Estimated by a model fitted to DFT

- cassiterite (tin(IV) oxide), calcium at the tin position complexed with antimony at the tin position: estimated HSE (remark: shallow levels aren't counted) (0/+) CTL above the VBM 0.49 eV
- bixbyite diindium trioxide, beryllium at the indium position complexed with a native oxygen interstitial: estimated HSE association energy ((Be_In-Oᵢ)⁻ formed from Be_In⁻ + Oᵢ⁰, energy released on pairing) 0.8 eV
- wurtzite aluminium nitride in P6₃mc, tin at the aluminum position complexed with a nitrogen vacancy: ML-HSE association energy ((Sn_Al-V_N)⁺ formed from Sn_Al⁺ + V_N⁰, energy released on pairing) 1.78 eV
- wurtzite gallium mononitride in P6₃mc, molybdenum at the gallium position complexed with silicon at the gallium position: ML-HSE association energy ((Mo_Ga-Si_Ga)³⁺ formed from Mo_Ga²⁺ + Si_Ga⁺, energy released on pairing) -0.86 eV
- cubic carbon in Fd3̄m, substitutional arsenic dopant complexed with a substitutional vanadium dopant: ML-predicted HSE association energy (Fermi level at the conduction band minimum, energy released on pairing) 1.62 eV
- diamond-cubic germanium in Fd3̄m, substitutional boron dopant complexed with a substitutional zinc dopant: estimated HSE association energy (Fermi level at the conduction band minimum, energy released on pairing) -0.6 eV
- Al2O3 in R-3c, Nb migration by the vacancy mechanism, corundum, on Al's site, paired with a vacancy of Al, charge -1: ML-estimated r²SCAN migration barrier 2.76 eV
- trigonal lanthanum sesquioxide in P3̄m1, rhenium interstitial migration, hexagonal, q = 0: ML-r²SCAN migration barrier 1.34 eV
- Cu2O in Pn-3m, Al on Cu's site next to Ge on Cu's site: surrogate HSE (remark: shallow levels aren't counted) (−/0) CTL above the VBM 1.99 eV
- cubic magnesium monoxide in Fm3̄m, aluminum at the magnesium position complexed with an interstitial manganese atom: ML-predicted HSE (remark: shallow levels aren't counted) (0/+) CTL above the VBM 5.63 eV
- α-quartz silicon(IV) oxide in P3₂21, iron at the silicon position complexed with gallium at the silicon position: ML-predicted HSE association energy (Fermi level at the conduction band minimum, energy released on pairing) -1.11 eV
- zinc-blende gallium monoarsenide, interstitial potassium atom complexed with an interstitial nickel atom: ML-predicted HSE association energy (neutral defects, energy released on pairing) 0.11 eV
- alpha-quartz germanium(IV) oxide in P3₁21, hafnium at the germanium position complexed with an interstitial vanadium atom: ML-HSE (remark: shallow levels aren't counted) (+/2+) CTL below the CBM 2.39 eV
- c-elemental silicon, interstitial chlorine atom complexed with an interstitial iron atom: ML-predicted HSE association energy ((Clᵢ-Feᵢ)⁺ formed from Clᵢ⁺ + Feᵢ⁰, energy released on pairing) 0.61 eV
- zircon-type hafnium(IV) silicate, aluminum at the silicon position complexed with a silicon vacancy: ML-predicted HSE (remark: shallow levels aren't counted) (−/0) CTL above the VBM 1.22 eV
- Ga2O3 in C2/m, C migration by the interstitial mechanism, β-phase, charge +2: ML-estimated r²SCAN migration barrier 1.14 eV
- SiC in P63mc, Re migration by the interstitial mechanism, 4H, charge 0: ML-r²SCAN migration barrier 2.25 eV
- monoclinic ZrO2 in P21/c, Sr on Zr's site next to W on Zr's site: estimated HSE association energy ((Sr_Zr-W_Zr)⁰ formed from Sr_Zr²⁻ + W_Zr²⁺, energy released on pairing) 1.13 eV
- hexagonal trisilicon tetranitride in P6₃/m, palladium interstitial migration, β-phase, q = +2: ML-r²SCAN migration barrier 0.47 eV
- hexagonal tungsten(IV) selenide in P6₃/mmc, germanium interstitial migration, bulk 2H, q = 0: estimated HSE migration barrier 1.02 eV
- cubic tantalum(IV) carbide in Fm3̄m, vacancy-assisted diffusion of substitutional lutetium on carbon sites, rock-salt: surrogate r²SCAN migration barrier 4.34 eV
- InGaZnO4 in P2/m, P on Zn's site next to interstitial F, an ordered alloy: ML-estimated HSE association energy (neutral defects, energy released on pairing) 2.89 eV
- CuAu-I ordered InGaAs₂ in P4̄m2, arsenic-on-indium antisite defect complexed with titanium at the gallium position, ordered alloy phase: surrogate HSE (remark: shallow levels aren't counted) (+/2+) CTL above the VBM 0.19 eV
- sphalerite zinc monoselenide, molybdenum at the zinc position complexed with an interstitial copper atom: surrogate HSE (remark: shallow levels aren't counted) (−/0) CTL above the VBM 2.4 eV